Formula  Theory  Mass density [g/cm³]
amorphous silicon yttrium tantalum oxide (Si0.6Y0.22Ta0.18O1.98)  an ML model of a learned potential  3.84
amorphous Al-Sc-Si-O (cation ratio Al:Sc:Si = 76:17:7)  an ML model of a learned potential  3.04